Values estimated by a neural network for real and hypothetical materials

crystal  method  remark  unrelaxed work of separation [J/m^2]
crystalline Y gate electrode on Al₂O₃  ML-r2SCAN  a learned potential made the glass  4.40
Al3Co on amorphous Al2O3 with 4.5 O/nm² between them  ML-r2SCAN  a learned potential made the glass  2.52
Pt₃Sc gate electrode on Al₂O₃  ML-r2SCAN  a learned potential made the glass  1.95
La₃Mo gate electrode on SiO₂  ML-r2SCAN  a learned potential made the glass  2.59